Surrogate-model predictions

With estimated r2SCAN+rVV10, we obtain for a tetragonal TiAl3(101)/cubic YRh2(111) junction an interfacial work of separation of 3.7 J m⁻².